Machine-learning estimates, not calculations

crystal	method	remark	work of separation [J/m²]
film of P4_2/n Nb3Si(110) on Cmcm ScSi(001)	ML-predicted r2SCAN+rVV10	-	3.6
film of Pm-3m Pd3Sn(100) on F-43m GaP(110)	ML-predicted r2SCAN+rVV10	this method failed a lab check: work of separation	2.5
Fm-3m Pb(111) on P63/mmc Zr(10-11)	ML-predicted r2SCAN+rVV10	-	2.3
film of I4/mmm Ba2PbO4(001) on Fm-3m CsH(100)	ML-predicted r2SCAN+rVV10	-	0.8
Pb(001) on Y-ended YB2(11−21) (aluminium diboride structure)	ML-predicted r2SCAN+rVV10	this method has passed no lab check, and failed one on pairs that react	1.5
film of Fm-3m Rh(111) on P-3m1 CaCd2As2(10-11)	ML-predicted r2SCAN+rVV10	this method failed a lab check: work of separation	2.1
film of Im-3m Fe(110) on P-42m AgIn5Se8(001)	ML-predicted r2SCAN+rVV10	this method failed a lab check: work of separation	1.8
R-3m AgInO2(01-12) on Pa-3 MgSe2(100)	ML-predicted r2SCAN+rVV10	-	1
film of Pnnm CuSe2(001) on Pnma Nb2C(100)	ML-predicted r2SCAN+rVV10	-	3.5
Pnma PdSi(011) on Pnma Cr3C(010)	ML-predicted r2SCAN+rVV10	-	4.5
film of Pm-3m NdCd(110) on Fm-3m RbF(100)	ML-predicted r2SCAN+rVV10	this method failed a lab check: work of separation	0.5
film of P-6m2 MoC(10-10) on P6_3/mcm Y5Si3(0001)	ML-predicted r2SCAN+rVV10	-	3.2
film of I-42d CuInS2(110) on F-43m HoNiSb(110)	ML-predicted r2SCAN+rVV10	-	1.5
I-42d AgInS2(110) on Pm-3m BaSnO3(110)	ML-predicted r2SCAN+rVV10	-	1.4
film of R-3m NaYS2(10-14) on P-4m2 InGaAs2(100) [zincblende (110)]	ML-predicted r2SCAN+rVV10	-	0.6
film of P6_3/mmc Hf(0001) on P2_1/c Pd7Se2(001)	ML-predicted r2SCAN+rVV10	-	4.3
film of Pm-3n Nb3Ge(111) on Im-3m Fe(111)	ML-predicted r2SCAN+rVV10	-	5
I4/mmm NbGa3(001) on P63/mmc Ti2GaC(0001)	ML-predicted r2SCAN+rVV10	-	4.4
film of Fd-3m LaRu2(110) on Fm-3m Pt(100)	ML-predicted r2SCAN+rVV10	-	4.5
film of Pm-3m VRh3(110) on Pnma Nb2C(011)	ML-predicted r2SCAN+rVV10	-	4.1
film of Imma Ca3GeO(110) on Fm-3m CaF2(111)	ML-predicted r2SCAN+rVV10	-	0.9
film of P6/mmm LaGa2(10-12) on C2/m CuAl(001)	ML-predicted r2SCAN+rVV10	-	2.4
Pm-3m Ti3AlC(110) on P63/mmc Ti3Al(0001)	ML-predicted r2SCAN+rVV10	-	4
orthorhombic perovskite-type SrSnO3(001) with a TiN(001) overlayer	ML-predicted r2SCAN+rVV10	this method failed a lab check: a work of adhesion's change between two substrates	2.1
film of P6_3/mmc Zr2N2S(0001) on Pmn2_1 Cu2MgSiSe4(110)	ML-predicted r2SCAN+rVV10	-	0.6
film of P6/mmm TiB2(0001) on P-3m1 TiS2(0001)	ML-predicted r2SCAN+rVV10	this method failed a lab check: work of separation	3.6
film of Fm-3m SrS(100) on I-42d CdSnAs2(100)	ML-predicted r2SCAN+rVV10	-	0.3
Ir(111) on Sc-ended ScB2(11−21) (aluminium diboride structure)	ML-predicted r2SCAN+rVV10	this method has passed no lab check, and failed one on pairs that react	3.4
Ni(001) on GeO2(101) (rutile structure)	ML-predicted r2SCAN+rVV10	this method failed a lab check: a work of adhesion's change between two substrates	2.2
film of Pm-3m AuZn(100) on I4/m Hf5Te4(110)	ML-predicted r2SCAN+rVV10	-	1.4
film of Im-3m Ir3Ge7(110) on Fm-3m LaP(100)	ML-predicted r2SCAN+rVV10	this method failed a lab check: work of separation	1.5
film of Pnma NiSi(111) on Pm-3m K3AuO(110)	ML-predicted r2SCAN+rVV10	this method failed a lab check: work of separation	0.9